DyNb2Ga4 [I4/mmm], (105) surface by ML-DFT (r2SCAN) -> surface energy γ 1.7 J/m2
Fr3AsTe3(20-1) slab [C2/c, no. 15] by ML-r2SCAN+rVV10 -> surface energy γ 0.2 J/m2
TaV3O10(110) slab [I4/mmm, no. 139] by ML-r2SCAN+rVV10 -> surface energy γ 0.6 J/m2
mercury titanate (HgTiO3) [P-1, no. 2], (011) slab by ML-r2SCAN+rVV10 -> surface energy γ 0.7 J/m2
AgNb3VS8(11-23) slab [R3m, no. 160] by ML-r2SCAN+rVV10 -> surface energy γ 0.6 J/m2
Ag2Fe2SeS3(100) slab [C2, no. 5] by ML-DFT (r2SCAN) -> surface energy γ 0.5 J/m2
Sc3AgTe [C2/c], (40-1) surface by ML-DFT (r2SCAN) -> surface energy γ 1.0 J/m2
PdNi4 [P42/m], (001) surface by ML-DFT (r2SCAN) -> surface energy γ 2.2 J/m2
CsAl2Br6F(100) slab [Pa-3, no. 205] by ML-DFT (r2SCAN) -> surface energy γ 0.1 J/m2
BaNi5Sn2 [Immm], (010) surface by ML-DFT (r2SCAN) -> surface energy γ 1.0 J/m2
RbNaAg2Se2(01-11) slab [P-3m1, no. 164] by ML-r2SCAN+rVV10 -> surface energy γ 0.5 J/m2
Ba2Pr3Cu4 [Cmc21], (100) surface by ML-r2SCAN+rVV10 -> surface energy γ 0.6 J/m2
Sr3V7AsO22(-111) slab [P-1, no. 2] by ML-DFT (r2SCAN) -> surface energy γ 0.4 J/m2
Hf3Co2Ir(110) slab [Cmmm, no. 65] by ML-DFT (r2SCAN) -> surface energy γ 2.3 J/m2
Y3InN4(211) slab [Pm-3m, no. 221] by ML-DFT (r2SCAN) -> surface energy γ 1.4 J/m2
Ba3Sr3Ag4(010) slab [Amm2, no. 38] by ML-DFT (r2SCAN) -> surface energy γ 0.4 J/m2